LaZrZn2Ir2Ru2 (space group P4/mmm) / ML-r2SCAN / imaginary part of the dielectric function at 633 nm 19.8